Approximate values from a learned model for materials that may not exist:

Formula & Space group & System & Method & Remark & Result \\
\hline
stannite Ag2ZnGeS4 & - & antisite Ge on the Zn sublattice, at the allowed chemical potentials that minimize its formation energy & ML-r2SCAN with HSE06 band edges & further charges may be stable & formation energy (EF = Eg/2) 0.86 eV \\
monoclinic BaPt2P3 & P2_1/c, No. 14 & P-site Ge, at the allowed chemical potentials that minimize its formation energy & ML-r2SCAN with HSE06 band edges & further charges may be stable & formation energy (EF = Eg/2) 0.48 eV \\
BaSn3O4 & P-62c & interstitial H & an ML model of the study of a defect (r2SCAN, against HSE06's band edges) & further charges may be stable & defect formation energy at mid-gap under the most favorable growth conditions 1.34 eV \\
BeTeO3 & P4mm & Te vacancy, in the growth that favours it most & ML-r2SCAN with HSE06 band edges & further charges may be stable & formation energy (EF = Eg/2) 3.99 eV \\